Machine-learning estimates, not calculations

## monoclinic hafnium oxide HfO2 [P21/c, monoclinic], vanadium diffusing interstitially, monoclinic, +2 charge state
ML-DFT-HSE06 results
migration barrier: 3 eV